Neural-network predictions for real and hypothetical materials (not first-principles results)

a-La₂₃.₂Y₁₀Al₆.₈O₆₀ | ML-r²SCAN (remark: a learned potential made the glass) | energy of formation (E_form): -3.45 eV/atom